Q: What does ML-r2SCAN with HSE06 band edges give for the Si(111)/Mg2Y interface (remark: this method failed a lab check)?
A: The n-type Schottky barrier height is 0.3 eV.

Q: What does ML-r2SCAN give for amorphous Sn-In-Zn-W-O (cation ratio Sn:In:Zn:W = 69:15:9:7) (remark: a learned potential made the glass)?
A: The εs is 15.

Q: What does ML-r2SCAN+rVV10 give for the (311) surface of YTe2S (Cmcm)?
A: The surface energy is 0.4 J m-2.

Task: estimate the ML-r2SCAN result for Cr3Ni on amorphous ZrO2 (remark: a learned potential made the glass).
Answer: unrelaxed interfacial separation energy per unit area 2.9 J m-2